1. Fr2RbCl12F3 (#29): ML-r2SCAN+rVV10 effective mass (holes) 10.9 mₑ